Machine-learning estimates, not calculations

c-silicon, C on a lattice site paired with Pd on a lattice site (C_Si–Pd_Si) | estimated HSE06 (remark: shallow levels aren't counted) | transition level below conduction band (0/-1) 0.19 eV
hexagonal SiC (silicon carbide) (space group P6_3mc), Cu_i migration, 4H, q = 0 | estimated HSE06 | migration barrier 1.22 eV
rhombohedral lanthanum aluminate, Ga incorporated on the O sublattice paired with Ni at an interstitial site (Ga_O–Ni_i) | ML-HSE06 | binding energy (positive if they attract) (between neutral defects) 1.48 eV
diamond-cubic germanium, Be at an interstitial site paired with O at an interstitial site (Be_i–O_i) | ML-HSE06 (remark: shallow levels aren't counted) | transition level below conduction band (+2/0) 0.41 eV
B4 zinc oxide, Fe incorporated on the Zn sublattice paired with an O vacancy (Fe_Zn–V_O) | surrogate HSE06 (remark: shallow levels aren't counted) | transition level above valence band (+3/+2) 0.45 eV
zinc blende gallium arsenide (space group F-43m), Te incorporated on the As sublattice paired with Cl at an interstitial site (Te_As–Cl_i) | estimated HSE06 | binding energy (positive if they attract) (Fermi level at the conduction band's bottom) 0.51 eV
cubic diamond (carbon), Au on a lattice site paired with Te on a lattice site (Au_C–Te_C) | surrogate HSE06 | binding energy (positive if they attract) (Au_C(-2) + Te_C(0) → Au_C–Te_C(-2)) 4.26 eV
cubic yttrium oxide (space group Ia-3), Zn incorporated on the Y sublattice paired with an Y vacancy (Zn_Y–V_Y) | ML-HSE06 (remark: shallow levels aren't counted) | transition level above valence band (-1/-2) 2.18 eV
monoclinic hafnium oxide (space group P2_1/c), O vacancy paired with Na at an interstitial site (V_O–Na_i) | ML-predicted HSE06 | binding energy (positive if they attract) (between neutral defects) 1.35 eV
monoclinic InGaZnO4 (IGZO) (space group P2/m), Fe incorporated on the Ga sublattice paired with Ti incorporated on the Zn sublattice (Fe_Ga–Ti_Zn), an ordered alloy | estimated HSE06 | binding energy (positive if they attract) (between neutral defects) 1.09 eV
beta-silicon nitride, N vacancy paired with K at an interstitial site (V_N–K_i) | ML-estimated HSE06 | binding energy (positive if they attract) (Fermi level at mid-gap) 1.99 eV
HfZrO4 (space group Pc), Mn on Hf's site next to interstitial Na, an ordered alloy | estimated HSE06 (remark: shallow levels aren't counted) | transition level above valence band (+1/0) 1.66 eV
bixbyite indium oxide (space group Ia-3), Cu incorporated on the In sublattice paired with W incorporated on the In sublattice (Cu_In–W_In) | surrogate HSE06 | binding energy (positive if they attract) (between neutral defects) 4.58 eV
zinc-blende ZnS (space group F-43m), Ag on Zn's site next to Sb on Zn's site | surrogate HSE06 | binding energy (positive if they attract) (Ag_Zn(-1) + Sb_Zn(+1) → Ag_Zn–Sb_Zn(0)) 0.54 eV
monoclinic zirconia (space group P2_1/c), Zn incorporated on the Zr sublattice paired with C at an interstitial site (Zn_Zr–C_i) | surrogate HSE06 | binding energy (positive if they attract) (Fermi level at mid-gap) 3.23 eV
cubic Cu2O (cuprous oxide) (space group Pn-3m), Sb_i migration, cuprite, q = +3 | surrogate HSE06 | migration barrier 0.96 eV
HfSiO4 (space group I41/amd), C on O's site next to Sb on Si's site | ML-predicted HSE06 (remark: shallow levels aren't counted) | transition level above valence band (0/-1) 3.26 eV
zinc blende aluminum arsenide, Mn incorporated on the Al sublattice paired with an Al vacancy (Mn_Al–V_Al) | ML-predicted HSE06 (remark: shallow levels aren't counted) | transition level below conduction band (-1/-2) 1.07 eV
zircon-type ZrSiO4, As incorporated on the O sublattice paired with In incorporated on the Si sublattice (As_O–In_Si) | estimated HSE06 | binding energy (positive if they attract) (As_O(-1) + In_Si(-1) → As_O–In_Si(-2)) -0.33 eV
monoclinic gallium oxide, S incorporated on the O sublattice paired with Se incorporated on the O sublattice (S_O–Se_O) | estimated HSE06 | binding energy (positive if they attract) (Fermi level at the host's own trapped hole's level) -2.91 eV
cubic ZnTe (zinc telluride) (space group F-43m), Zr incorporated on the Zn sublattice paired with O at an interstitial site (Zr_Zn–O_i) | ML-HSE06 | binding energy (positive if they attract) (between neutral defects) 0.4 eV
orthorhombic YF3 (yttrium fluoride) (space group Pnma), Ni_i migration, orthorhombic, q = +1 | ML-estimated r2SCAN | migration barrier 1.24 eV
cubic scandium oxide, Ta incorporated on the Sc sublattice paired with Cu at an interstitial site (Ta_Sc–Cu_i) | ML-predicted HSE06 (remark: shallow levels aren't counted) | transition level below conduction band (+3/+1) 1.52 eV
MgO (space group Fm-3m), Ge on Mg's site next to Sn on Mg's site | ML-predicted HSE06 | binding energy (positive if they attract) (Fermi level at mid-gap) -1.65 eV